Learned estimates of DFT results:

compound & functional & unrelaxed work of adhesion [J/m2] \\
\hline
ML α-In2Se3 (tetrahedral In down) contacted by Mg(10-10) & ML-r2SCAN+rVV10 & 1.1 \\